Within ML-r²SCAN, a RbPdSn6(001) slab [P4/mmm, #123] is found to have a work function Φ of 2.6 eV.
Within ML-r²SCAN, a CuPb2(331) slab [Fm-3m, #225] is found to have a work function Φ of 4.0 eV.